Estimates for ideal, clean interfaces

orthorhombic Sr$_2$Si(100)/SiO$_2$(001) (P4$_1$2$_1$2) | ML-r²SCAN+rVV10 | work of separation: 3.1 J/m2
tetragonal MoO$_2$(101)/hexagonal NiAs(10$\bar{1}$0) | ML-r²SCAN+rVV10 | work of separation: 1.48 J/m2
tetragonal Mo$_2$N(100)/α-Li$_3$N(10$\bar{1}$0) | ML-r²SCAN+rVV10 (remark: this method failed a lab check: work of separation) | work of separation: 1.52 J/m2
tetragonal Ti$_5$Si$_4$(101)/cubic RhSi(110) | ML-r²SCAN+rVV10 | work of separation: 3.45 J/m2
Fm-3m ZrC(100) on P2/c ZnWO4(010) | ML-r²SCAN+rVV10 (remark: this method failed a lab check: work of separation) | work of separation: 1.59 J/m2
tetragonal FePt(101)/cubic Laves phase YRh$_2$(111) | ML-r²SCAN+rVV10 | work of separation: 3.33 J/m2
tetragonal WB(001)/calcium ferrite-type SrIn$_2$O$_4$(101) | ML-r²SCAN+rVV10 (remark: this method failed a lab check: work of separation) | work of separation: 1.66 J/m2
monoclinic CoGe(100)/tetragonal WSi$_2$(001) | ML-r²SCAN+rVV10 | work of separation: 3.12 J/m2
face-centered cubic Pt(100)/SiO$_2$(001) (I$\bar{4}$2d) | ML-r²SCAN+rVV10 (remark: this method failed a lab check: work of separation) | work of separation: 1.78 J/m2
Ba(110) on B-ended W2B(001) (CuAl2 structure) | ML-r²SCAN+rVV10 (remark: this method has passed no lab check, and failed one on pairs that react) | work of separation: 2.16 J/m2
R-3m As(0001) on Fm-3m Co2FeAl(110) | ML-r²SCAN+rVV10 | work of separation: 1.63 J/m2
face-centered cubic Au(110)/FeB-type ZrGe(110) | ML-r²SCAN+rVV10 | work of separation: 2.43 J/m2